Formula & Method & Remark & Result \\
\hline
amorphous La89Al11 oxynitride with 28% N & ML-r2SCAN meta-GGA & a learned potential made the glass & predicted band gap (tail states included) 2.42 eV \\
amorphous Al0.57Si0.43O0.858N0.572 & ML-HSE06 hybrid DFT & a learned potential made the glass & predicted band gap (tail states included) 4.22 eV \\
amorphous Si62Y38 oxynitride with 39% N & ML-HSE06 hybrid DFT & a learned potential made the glass & predicted band gap (tail states included) 4.39 eV \\
amorphous As51Te35Se14 & ML-r2SCAN+D3 & a learned potential made the glass & predicted electronic gap not counting tail states 1.16 eV \\
amorphous Si70La19Sc11 oxynitride with 36% N & ML-HSE06 hybrid DFT & a learned potential made the glass & predicted band gap (tail states included) 4.35 eV \\
amorphous Ga0.6Y0.32Al0.08O0.896N0.403 & ML-r2SCAN meta-GGA & a learned potential made the glass & predicted band gap (tail states included) 2.76 eV \\
amorphous Si0.8Y0.15Al0.05O1.031N0.58 & ML-r2SCAN meta-GGA & a learned potential made the glass & predicted band gap (tail states included) 3.57 eV \\
amorphous Ge58Ga17S25 & ML-HSE06 hybrid DFT & a learned potential made the glass & predicted electronic gap not counting tail states 1.77 eV \\
amorphous As13Ge11Si13Se63 & ML-HSE06 hybrid DFT & a learned potential made the glass & predicted electronic gap not counting tail states 2.46 eV \\
amorphous Ge29Si3Se61S7 & ML-r2SCAN+D3 & a learned potential made the glass & predicted electronic gap not counting tail states 1.76 eV \\
amorphous Si0.66La0.2Y0.14O0.993N0.558 & ML-r2SCAN meta-GGA & a learned potential made the glass & predicted band gap (tail states included) 3.36 eV \\
amorphous As45Ge14Se41 & ML-r2SCAN+D3 & a learned potential made the glass & predicted electronic gap not counting tail states 1.52 eV \\
amorphous Sb17Hg15Te68 & ML-HSE06 hybrid DFT & a learned potential made the glass & predicted electronic gap not counting tail states 1.21 eV \\
amorphous Si0.7Ta0.3O1.485N0.443 & ML-HSE06 hybrid DFT & a learned potential made the glass & predicted band gap (tail states included) 3.49 eV \\
amorphous As12Te67Ga21 & ML-r2SCAN+D3 & a learned potential made the glass & predicted electronic gap not counting tail states 1.01 eV \\
amorphous Ge27Te62Se11 & ML-HSE06 hybrid DFT & a learned potential made the glass & predicted electronic gap not counting tail states 1.34 eV \\
amorphous 93SiO2-4.3Y2O3-2.7Ta2O5 (mol%) & ML-r2SCAN meta-GGA & a learned potential made the glass & predicted band gap (tail states included) 4.63 eV \\
amorphous 61.3TiO2-15.6La2O3-23.1SiO2 (mol%) & ML-HSE06 hybrid DFT & a learned potential made the glass & predicted band gap (tail states included) 4.46 eV \\
amorphous 67.8SiO2-13Sc2O3-19.2MgO (mol%) & ML-HSE06 hybrid DFT & a learned potential made the glass & predicted band gap (tail states included) 5.61 eV \\
amorphous As80Y20 oxide & ML-r2SCAN meta-GGA & a learned potential made the glass & predicted band gap (tail states included) 3.46 eV \\
amorphous Ge32Si7Ga8Se53 & ML-r2SCAN+D3 & a learned potential made the glass & predicted electronic gap not counting tail states 1.66 eV \\
amorphous Y0.52Si0.37La0.11O1.332N0.235 & ML-HSE06 hybrid DFT & a learned potential made the glass & predicted band gap (tail states included) 4.54 eV \\
amorphous Sn35Si16Te49 & ML-r2SCAN+D3 & a learned potential made the glass & predicted electronic gap not counting tail states 1.15 eV \\
amorphous 72.6SiO2-27.4Ta2O5 (mol%) & ML-r2SCAN meta-GGA & a learned potential made the glass & predicted band gap (tail states included) 4.04 eV \\